Estimates, from a fitted model

For each compound: ML-estimated fundamental band gap [electron volts]; ML-estimated volume per atom [Å^3]; ML-estimated shear modulus [GPa]; ML-estimated highest phonon frequency [cm⁻¹]
Cl0.96Pd0.04: 2.11 27.8 4.22 530
BrLaO₉P₂: 5.81 14.44 26.5 1200
thallous selenite: 3.34 19.79 9.4 660
Fe₃In₅S₂Se₉: 1.04 25.1 17.3 320
CdClI: 4.20 30.4 9.6 210
In₅Se₈Tl: 1.74 28.0 14.6 240
BiTeRu: 0.17 23.0 64 240
Co₀.₃Pt₀.₇Se: 0.55 18.85 32.3 270
Br₂O₆Pt: 2.36 15.03 17.8 840
Eu₀.₇Nd₀.₃GaO₃: 3.00 11.70 83 710
beryllium arsenide: 1.33 14.31 55 600
K4PbBr6: 3.85 35.0 7.0 150
WS1.93Se0.07: 2.05 17.88 42.5 450
AgAl0.9Ga0.1Te2: 2.10 29.6 16.9 320
Mg₃O₆Tl₂ (#55): 2.68 11.79 61 600
CeClO₉V₂: 2.67 15.50 20.6 1100